Estimates from a network trained on simulations for possibly hypothetical materials:

ML-r²SCAN run on Ca4Ni3Ge3O13 in Iba2 finished: vibrational Helmholtz energy A_vib at 100 K = 65 meV per atom
ML-r²SCAN run on Ca4YAl3 intermetallic in Pnnm finished: vibrational Helmholtz energy A_vib at 100 K = 25 meV per atom